SrSc2Te4 in Pnma, Sc and Sr on each other's sites, charge: 0; ML-r²SCAN+rVV10; defect formation energy E_form of a closely spaced antisite pair 1.96 eV
Cu2CaGeS4 in I-4, Cu vacancy diffusion, ion charge: 1, path: the easiest; ML-r²SCAN on a learned potential's paths; barrier height for migration 0.63 eV
W2Cu3Ga8 in I-43d; ML-r²SCAN; E_form 0.01 eV/atom
barium copper oxide (BaCu2O3) in Pmmn, (100) surface; ML-r²SCAN; surface formation energy 0.77 J/m^2
VWPt2 in Cmmm, (010) surface; ML-r²SCAN; CO adsorption energy (r2SCAN) -1.77 eV
sulfur in aluminum at 500 K; ML-r²SCAN; GB segregation free energy -1.07 eV
La3AlO6 in R-3, (21-34) surface, from the bulk band edges; ML-r²SCAN; IP 4.45 eV
MgB16N16 in R3m, B-site vacancy; ML-r²SCAN with HSE06 band edges (remark: further charges may be stable); (0/−) thermodynamic transition level above the valence band edge 0.78 eV
barium sulfide (BaS2) in I4/mcm, (110) surface; ML-r²SCAN+rVV10; surface formation energy 0.63 J/m^2
Er2SiO5 in C2/c, Si vacancy diffusion, ion charge: 2, path: the easiest; ML-r²SCAN on a learned potential's paths; barrier height for migration 2.33 eV
film of Fm-3m YH2(111) on Pm-3m CsCl(110); ML-r²SCAN+rVV10 (remark: this method failed a lab check); work of separation W_sep 0.32 J/m^2
film of Fm-3m Cu(111) on C2/m AlWO4(20-1); ML-r²SCAN+rVV10 (remark: this method failed a lab check); work of separation W_sep 1.06 J/m^2
C4H14Cl2N2O6Zn in C2/c; ML-HSE; predicted energy gap 6.56 eV
melt-quenched amorphous 62.5MgO-25Ta2O5-7.5SiO2-5TiO2 (mol%); ML-r²SCAN (remark: a learned potential made the glass); formation energy per atom -2.95 eV/atom
Fe-Co-Ni compound Fe2Co2Ni in I4/mmm, (116) surface; ML-r²SCAN; work function 4.53 eV
Sn2TeS6 in P2; ML-r²SCAN+rVV10; predicted energy gap 0.99 eV
BeF2 in P42/m; ML-r²SCAN; average electron effective mass 0.67 m0
PbTi0.25Ge0.75O3/Ba0.5Sr0.5Sn0.5Ti0.5O3 on La0.5Bi0.5AlO3(001); an ML model of a dielectric-dependent hybrid + spin-orbit coupling (remark: this method failed a lab check); conduction band offset of Ba0.5Sr0.5Sn0.5Ti0.5O3 with respect to PbTi0.25Ge0.75O3 1.27 eV
P-43m Cu3NbSe4(110) with a R-3m AgScO2(01-12) overlayer; ML-r²SCAN+rVV10 with HSE06 band edges; valence band offset of AgScO2 with respect to Cu3NbSe4 -1.14 eV
melt-quenched amorphous Ge29Si15Y13Te43; ML-r²SCAN (remark: a learned potential made the glass); low-frequency dielectric constant 21.0
gadolinium silver oxide (GdAgO2) in P6_3/mmc, (20-21) surface; ML-r²SCAN+rVV10; surface formation energy 1.08 J/m^2
gallium telluride (Ga7Te10) in R32; ML-r²SCAN, without spin-orbit coupling, over all directions; average electron effective mass 1.20 m0
I4_1/amd Sn(100) on a P4/nmm Ba2OTe(001) substrate; ML-r²SCAN+rVV10 with HSE06 band edges (remark: this method failed a lab check); n-SBH 0.98 eV
BiCu2O2(PO4) in Pnma, at 300 K; ML-r²SCAN; lattice thermal conductivity κl in the absence of isotopic disorder 2.45 W/(m K)